Machine-learning estimates, not calculations

surrogate r²SCAN+rVV10 run on P63/mmc AuSn(10-10) on Fm-3m YSb(100) finished: work of separation = 0.9 J/m2
surrogate r²SCAN+rVV10 run on α-Ga(001)/cubic Pd₁₃Te₃(111) finished: work of separation = 3.24 J/m2
surrogate r²SCAN+rVV10 run on α-Po(100)/orthorhombic SrCO₃(101) (remark: this method failed a lab check: work of separation) finished: work of separation = 0.3 J/m2
surrogate r²SCAN+rVV10 run on I-43d Sc4C3(100) on I-42d SiO2(001) finished: work of separation = 3.23 J/m2
surrogate r²SCAN+rVV10 run on orthorhombic HfSi(210)/CsCl-type TbZn(110) finished: work of separation = 2.43 J/m2
surrogate r²SCAN+rVV10 run on hexagonal LaCu₂(101̄0)/D0a TaNi₃(010) finished: work of separation = 3.74 J/m2
surrogate r²SCAN+rVV10 run on tetragonal SrMoO₄(101)/rhombohedral Ga₂O₃(011̄2) finished: work of separation = 0.99 J/m2
surrogate r²SCAN+rVV10 run on γ-AgI(110)/orthorhombic Ag₂GeO₃(011) finished: work of separation = 0.92 J/m2
surrogate r²SCAN+rVV10 run on orthorhombic Hf₃AlN(001)/monoclinic LaNbO₄(110) (remark: this method failed a lab check: work of separation) finished: work of separation = 1.37 J/m2
surrogate r²SCAN+rVV10 run on orthorhombic NiSi(111)/SnSe(010) (Cmcm) (remark: this method failed a lab check: work of separation) finished: work of separation = 1.46 J/m2
surrogate r²SCAN+rVV10 run on orthorhombic YGe(010)/orthorhombic Y₃Ge₅(001) finished: work of separation = 2.17 J/m2
surrogate r²SCAN+rVV10 run on tetragonal Cu₂ZnSnSe₄(100)/cubic BaSnO₃(100) finished: work of separation = 0.51 J/m2
surrogate r²SCAN+rVV10 run on Fm-3m ErSb(100) on Fm-3m NaI(100) (remark: this method failed a lab check: work of separation) finished: work of separation = 0.69 J/m2
surrogate r²SCAN+rVV10 run on tetragonal ZrS(001)/hexagonal Re(101̄0) finished: work of separation = 2.2 J/m2
surrogate r²SCAN+rVV10 run on fcc Cu(110)/tetragonal AlInP₂(100) [zincblende (110)] (remark: this method failed a lab check: work of separation) finished: work of separation = 1.84 J/m2
surrogate r²SCAN+rVV10 run on rutile RuO₂(110)/monoclinic Pt₅Se₄(001) finished: work of separation = 0.91 J/m2